{"compound": "SiGe/a-Al0.8Hf0.2O1.6 interface", "method": "ML-r2SCAN with hybrid band edges", "remark": "a learned potential made the glass; this method failed a lab check", "CBO (Al0.8Hf0.2O1.6 relative to SiGe) [eV]": 2.18}
{"compound": "amorphous Ba0.7Y0.3O1.59N0.18 on GaN", "method": "ML-r2SCAN with hybrid band edges", "remark": "a learned potential made the glass; this method failed a lab check", "CBO (Ba0.7Y0.3O1.59N0.18 relative to GaN) [eV]": 1.00}
{"compound": "amorphous Sm0.6Ta0.4O1.9 on 4H-SiC", "method": "ML-r2SCAN with hybrid band edges", "remark": "a learned potential made the glass; this method failed a lab check; 4f levels left out", "CBO (Sm0.6Ta0.4O1.9 relative to 4H-SiC) [eV]": 0.25}
{"compound": "GaN/a-Zr0.8Hf0.2O1.22N0.52 interface", "method": "ML-r2SCAN with hybrid band edges", "remark": "a learned potential made the glass; this method failed a lab check", "CBO (Zr0.8Hf0.2O1.22N0.52 relative to GaN) [eV]": 0.67}
{"compound": "amorphous Ti0.8Zr0.2O1.71N0.19 on monolayer MoS2", "method": "ML-r2SCAN with hybrid band edges", "remark": "a learned potential made the glass; this method failed a lab check", "CBO (Ti0.8Zr0.2O1.71N0.19 relative to MoS2) [eV]": 0.54}
{"compound": "GaN/a-Sc0.9Nd0.1O1.5 interface", "method": "ML-r2SCAN with hybrid band edges", "remark": "a learned potential made the glass; this method failed a lab check; 4f levels left out", "CBO (Sc0.9Nd0.1O1.5 relative to GaN) [eV]": 1.68}
{"compound": "amorphous Si0.8B0.2O1.63P0.18 on GaN", "method": "ML-r2SCAN with hybrid band edges", "remark": "a learned potential made the glass; this method failed a lab check", "CBO (Si0.8B0.2O1.63P0.18 relative to GaN) [eV]": 4.34}
{"compound": "SiGe3/a-Nb0.5Sc0.5O1.22As0.52 interface", "method": "ML-r2SCAN with hybrid band edges", "remark": "a learned potential made the glass; this method failed a lab check", "CBO (Nb0.5Sc0.5O1.22As0.52 relative to SiGe3) [eV]": 1.09}
{"compound": "Si3Ge/a-Zn0.8Si0.2O1.2 interface", "method": "ML-r2SCAN with hybrid band edges", "remark": "a learned potential made the glass; this method failed a lab check", "CBO (Zn0.8Si0.2O1.2 relative to Si3Ge) [eV]": 0.02}
{"compound": "1L-WSe2/a-Zr0.8Pr0.2O1.9 interface", "method": "ML-r2SCAN with hybrid band edges", "remark": "a learned potential made the glass; this method failed a lab check; 4f levels left out", "CBO (Zr0.8Pr0.2O1.9 relative to WSe2) [eV]": 1.66}
{"compound": "4H-SiC/a-Zr0.7Ga0.3O1.85 interface", "method": "ML-r2SCAN with hybrid band edges", "remark": "a learned potential made the glass; this method failed a lab check", "CBO (Zr0.7Ga0.3O1.85 relative to 4H-SiC) [eV]": 0.41}
{"compound": "GaN/a-Ta0.7Si0.3O2.35 interface", "method": "ML-r2SCAN with hybrid band edges", "remark": "a learned potential made the glass; this method failed a lab check", "CBO (Ta0.7Si0.3O2.35 relative to GaN) [eV]": 1.56}
{"compound": "GaN/a-Y0.8Hf0.2O1.6 interface", "method": "ML-r2SCAN with hybrid band edges", "remark": "a learned potential made the glass; this method failed a lab check", "CBO (Y0.8Hf0.2O1.6 relative to GaN) [eV]": 1.49}
{"compound": "1L-WS2/a-Sr0.6N0.4O1.6 interface", "method": "ML-r2SCAN with hybrid band edges", "remark": "a learned potential made the glass; this method failed a lab check", "CBO (Sr0.6N0.4O1.6 relative to WS2) [eV]": 2.42}
{"compound": "GaN/a-Dy0.7Ta0.3O1.8 interface", "method": "ML-r2SCAN with hybrid band edges", "remark": "a learned potential made the glass; this method failed a lab check; 4f levels left out", "CBO (Dy0.7Ta0.3O1.8 relative to GaN) [eV]": 1.62}
{"compound": "amorphous Ti0.8Er0.2O1.38N0.35 on GaN", "method": "ML-r2SCAN with hybrid band edges", "remark": "a learned potential made the glass; this method failed a lab check; 4f levels left out", "CBO (Ti0.8Er0.2O1.38N0.35 relative to GaN) [eV]": 0.33}
{"compound": "4H-SiC/a-Ho2O3 interface", "method": "ML-r2SCAN with hybrid band edges", "remark": "a learned potential made the glass; this method failed a lab check; 4f levels left out", "CBO (Ho2O3 relative to 4H-SiC) [eV]": -0.27}
{"compound": "GaN/a-LaYO3 interface", "method": "ML-r2SCAN with hybrid band edges", "remark": "a learned potential made the glass; this method failed a lab check", "CBO (LaYO3 relative to GaN) [eV]": 1.59}
{"compound": "GaN/a-Ba0.8Hf0.2O1.2 interface", "method": "ML-r2SCAN with hybrid band edges", "remark": "a learned potential made the glass; this method failed a lab check", "CBO (Ba0.8Hf0.2O1.2 relative to GaN) [eV]": 1.17}
{"compound": "InAs/a-Ti0.9La0.1O1.95 interface", "method": "ML-r2SCAN with hybrid band edges", "remark": "a learned potential made the glass; this method failed a lab check", "CBO (Ti0.9La0.1O1.95 relative to InAs) [eV]": 2.06}
{"compound": "amorphous GaTmO3 on GaN", "method": "ML-r2SCAN with hybrid band edges", "remark": "a learned potential made the glass; this method failed a lab check; 4f levels left out", "CBO (GaTmO3 relative to GaN) [eV]": 0.97}
{"compound": "4H-SiC/a-Be0.5Si0.5O1.09N0.27 interface", "method": "ML-r2SCAN with hybrid band edges", "remark": "a learned potential made the glass; this method failed a lab check", "CBO (Be0.5Si0.5O1.09N0.27 relative to 4H-SiC) [eV]": 2.32}
{"compound": "SiGe/a-Cd2La2O5 interface", "method": "ML-r2SCAN with hybrid band edges", "remark": "a learned potential made the glass; this method failed a lab check", "CBO (Cd2La2O5 relative to SiGe) [eV]": 0.30}
{"compound": "amorphous Sr0.7Hf0.3O1.3 on 4H-SiC", "method": "ML-r2SCAN with hybrid band edges", "remark": "a learned potential made the glass; this method failed a lab check", "CBO (Sr0.7Hf0.3O1.3 relative to 4H-SiC) [eV]": -0.20}